Estimates for ideal, clean interfaces

We ran ML-predicted r2SCAN+rVV10 on a Nb5B6 (010)/Ni3C (10-14) junction and found that its W_sep is 5.2 J/m^2. When Ni (111) deposited on TiO2-terminated SrTiO3 (001) is calculated with ML-predicted r2SCAN+rVV10 (remark: this method failed a lab check: a work of adhesion's change between two substrates), the W_sep is 1.5 J/m^2. When P-421m BaSe3(100) on Fm-3m LiI(111) is calculated with ML-predicted r2SCAN+rVV10, the W_sep is 0.6 J/m^2. When P6222 NbSi2(10-10) on P4/nmm InBi(001) is calculated with ML-predicted r2SCAN+rVV10, the W_sep is 1.2 J/m^2. We ran ML-predicted r2SCAN+rVV10 on a body-centered cubic W (110)/Pd3Te2 (110) junction and found that its W_sep is 3.8 J/m^2. We ran ML-predicted r2SCAN+rVV10 on a TaB2 (10-12)/IrO2 (110) junction and found that its W_sep is 4.3 J/m^2. We ran ML-predicted r2SCAN+rVV10 on a Si3Ge (112) [diamond structure (110)]/Bi2Al4O9 (100) junction and found that its W_sep is 1 J/m^2. We ran ML-predicted r2SCAN+rVV10 on P63/mmc ZrNi3(10-10) on P63/m Nb3S4(11-20) and found that its W_sep is 2.2 J/m^2. We ran ML-predicted r2SCAN+rVV10 on CuZn (110) deposited on Y-terminated YB2 (0001) (remark: this method has passed no lab check, and failed one on pairs that react) and found that its W_sep is 2.6 J/m^2. When a β-Co (111)/TiAl (110) junction is calculated with ML-predicted r2SCAN+rVV10, the W_sep is 4.1 J/m^2. When I4/mmm Pt2Si(112) on R-3m LiRhO2(10-14) is calculated with ML-predicted r2SCAN+rVV10 (remark: this method failed a lab check: work of separation), the W_sep is 2 J/m^2. We ran ML-predicted r2SCAN+rVV10 on a Nb3Sn (111)/CdF2 (111) junction (remark: this method failed a lab check: work of separation) and found that its W_sep is 1.6 J/m^2. We ran ML-predicted r2SCAN+rVV10 on a NbAs (001)/IrO2 (110) junction and found that its W_sep is 4.3 J/m^2. We ran ML-predicted r2SCAN+rVV10 on a HfTe3 (001)/LaInO3 (001) junction (remark: this method failed a lab check: work of separation) and found that its W_sep is 0.6 J/m^2. We ran ML-predicted r2SCAN+rVV10 on C2/m Nb6C5(110) on P63/m Nb3S4(11-20) and found that its W_sep is 2 J/m^2. We ran ML-predicted r2SCAN+rVV10 on a MgWO4 (110)/Rb2PtS2 (001) junction and found that its W_sep is 0.6 J/m^2. When a BaTiF6 (11-20)/Rb2PbCl6 (111) junction is calculated with ML-predicted r2SCAN+rVV10, the W_sep is 0.3 J/m^2. We ran ML-predicted r2SCAN+rVV10 on an Al (111)/Ca3Ti2O7 (110) junction (remark: this method failed a lab check: work of separation) and found that its W_sep is 1 J/m^2. We ran ML-predicted r2SCAN+rVV10 on F-43m CdS(110) on P63/mmc BaAgP(10-10) and found that its W_sep is 0.6 J/m^2. When a Ta (110)/Ti3AlC (110) junction is calculated with ML-predicted r2SCAN+rVV10, the W_sep is 4.6 J/m^2. When Fd-3m ZrW2(110) on P4/mmm CoPt(101) is calculated with ML-predicted r2SCAN+rVV10, the W_sep is 4.5 J/m^2. When Fm-3m KBr(110) on Fm-3m ScN(100) is calculated with ML-predicted r2SCAN+rVV10, the W_sep is 0.3 J/m^2. When Pt(001) on OsB2(110) (ruthenium diboride structure) is calculated with ML-predicted r2SCAN+rVV10 (remark: this method has passed no lab check, and failed one on pairs that react), the W_sep is 4.5 J/m^2. When a BaTe3 (001)/BaO2 (001) junction is calculated with ML-predicted r2SCAN+rVV10, the W_sep is 0.3 J/m^2.